## orthorhombic SrSi6 (Cmcm)
ML-r²SCAN results
intrinsic resistivity at 300 K: 25 uOhm cm